Estimated by a model fitted to DFT

MoS2 [P63/mmc], P migration by the interstitial mechanism, bulk 2H, charge +3 | estimated DFT-r2SCAN | migration barrier 1.32 eV
AlN (aluminum nitride), pair made of Ta substituting for Al and Sn substituting for Al | ML-estimated DFT-HSE06 | pairing energy ($\mathrm{Sn_{Al}}^{•}$ + $\mathrm{Ta_{Al}}^{•}$ -> ($\mathrm{Sn_{Al}}$-$\mathrm{Ta_{Al}}$)$^{••}$, positive = bound) -0.39 eV
baddeleyite (zirconia), pair made of the Zr self-interstitial and a vanadium interstitial | ML-DFT-HSE06 | pairing energy ($\mathrm{vanadium_{i}}^{×}$ + $\mathrm{Zr_{i}}^{••}$ -> ($\mathrm{vanadium_{i}}$-$\mathrm{Zr_{i}}$)$^{••}$, positive = bound) 0.99 eV
4H-silicon carbide, pair made of a K interstitial and a C-on-Si antisite | ML-estimated DFT-HSE06 | pairing energy (neutral defects, positive = bound) 0.49 eV
bixbyite In2O3 [Ia-3], Ta on In's site next to interstitial H | ML-estimated DFT-HSE06 | pairing energy ($\mathrm{Ta_{In}}^{••}$ + $\mathrm{H_{i}}^{•}$ -> ($\mathrm{Ta_{In}}$-$\mathrm{H_{i}}$)$^{•••}$, positive = bound) -0.59 eV
ZnSe (zinc selenide), vacancy-assisted diffusion of substitutional Fe on Zn sites, q=-3 | ML-DFT-r2SCAN | migration barrier 1.29 eV
diamond (carbon), pair made of a Ni interstitial and substitutional Sc | ML-predicted DFT-HSE06 (remark: shallow levels aren't counted) | (0/+) CTL below the CBM 3.77 eV
rutile TiO2 [P42/mnm], interstitial Co next to interstitial F | ML-estimated DFT-HSE06 | pairing energy ($\mathrm{Co_{i}}^{×}$ + $\mathrm{F_{i}}$′ -> ($\mathrm{Co_{i}}$-$\mathrm{F_{i}}$)′, positive = bound) 0.23 eV
Si (silicon), pair made of a vanadium interstitial and a vanadium interstitial | ML-predicted DFT-HSE06 | pairing energy ($\mathrm{vanadium_{i}}^{×}$ + $\mathrm{vanadium_{i}}^{×}$ -> ($\mathrm{vanadium_{i}}$-$\mathrm{vanadium_{i}}$)$^{×}$, positive = bound) 1.5 eV
monoclinic InGaZnO$_{4}$ (IGZO) [P2/m, no. 10], pair made of N substituting for O and Ba substituting for In, an ordered alloy | estimated DFT-HSE06 | pairing energy (neutral defects, positive = bound) 0.5 eV
monoclinic HfZrO$_{4}$ (HZO) [Pc, no. 7], pair made of a vacant Zr site and Sc substituting for Zr, an ordered alloy | ML-predicted DFT-HSE06 (remark: shallow levels aren't counted) | (5-/3-) CTL above the VBM 2.18 eV
rhombohedral LaAlO3 [R-3c], Sc on Al's site next to Sn on La's site | surrogate DFT-HSE06 | pairing energy ($\mathrm{Sc_{Al}}^{•}$ + $\mathrm{Sn_{La}}^{•}$ -> ($\mathrm{Sc_{Al}}$-$\mathrm{Sn_{La}}$)$^{••}$, positive = bound) 0.29 eV
wurtzite GaN [P63mc], Cd on Ga's site next to Hf on Ga's site | ML-DFT-HSE06 | pairing energy ($\mathrm{Cd_{Ga}}$′ + $\mathrm{Hf_{Ga}}^{•}$ -> ($\mathrm{Cd_{Ga}}$-$\mathrm{Hf_{Ga}}$)$^{×}$, positive = bound) 0.56 eV
θ-alumina [C2/m, no. 12], pair made of P substituting for Al and Ga substituting for O | ML-predicted DFT-HSE06 (remark: shallow levels aren't counted) | (2+/3+) CTL above the VBM 1.98 eV
monoclinic hafnium oxide, pair made of a Mn interstitial and Al substituting for Hf | ML-estimated DFT-HSE06 | pairing energy ($\mathrm{Al_{Hf}}$′ + $\mathrm{Mn_{i}}^{•••}$ -> ($\mathrm{Al_{Hf}}$-$\mathrm{Mn_{i}}$)$^{••}$, positive = bound) 2.07 eV
cubic scandium oxide, pair made of Zn substituting for Sc and Na substituting for Sc | ML-estimated DFT-HSE06 | pairing energy (neutral defects, positive = bound) 0.99 eV
MgO (magnesium oxide), pair made of C substituting for Mg and B substituting for Mg | ML-DFT-HSE06 | pairing energy ($\mathrm{B_{Mg}}$′ + $\mathrm{C_{Mg}}$′′ -> ($\mathrm{B_{Mg}}$-$\mathrm{C_{Mg}}$)′′′, positive = bound) 4.15 eV
sinoite (disilicon dinitride oxide), pair made of a vacant N site and Te substituting for N | ML-estimated DFT-HSE06 (remark: shallow levels aren't counted) | (2-/-) CTL above the VBM 5.62 eV
CuAu-I ordered InGaAs$_{2}$ [P$\bar{4}$m2, no. 115], pair made of O substituting for As and Ge substituting for Ga, an ordered alloy | estimated DFT-HSE06 | pairing energy (neutral defects, positive = bound) 0.3 eV
CaF2 [Fm-3m], C on Ca's site next to Na on Ca's site | estimated DFT-HSE06 | pairing energy ($\mathrm{C_{Ca}}$′′ + $\mathrm{Na_{Ca}}$′ -> ($\mathrm{C_{Ca}}$-$\mathrm{Na_{Ca}}$)′′′, positive = bound) -0.39 eV
GaAs [F-43m], I migration by the vacancy mechanism, zinc-blende, on As's site, paired with a vacancy of As, charge -2 | surrogate DFT-r2SCAN | migration barrier 3.17 eV
β-Ga2O3 [C2/m], Mn on Ga's site next to interstitial Na | ML-DFT-HSE06 | pairing energy ($\mathrm{Mn_{Ga}}^{×}$ + $\mathrm{Na_{i}}^{•}$ -> ($\mathrm{Mn_{Ga}}$-$\mathrm{Na_{i}}$)$^{•}$, positive = bound) 0.12 eV
CdTe [F-43m], Hf migration by the vacancy mechanism, zinc-blende, on Cd's site, paired with a vacancy of Cd, charge -1 | estimated DFT-HSE06 | migration barrier 1.41 eV
hexagonal La2O3 [P-3m1], Ba on La's site next to Sc on La's site | ML-estimated DFT-HSE06 | pairing energy ($\mathrm{Ba_{La}}$′ + $\mathrm{Sc_{La}}^{×}$ -> ($\mathrm{Ba_{La}}$-$\mathrm{Sc_{La}}$)′, positive = bound) 0.22 eV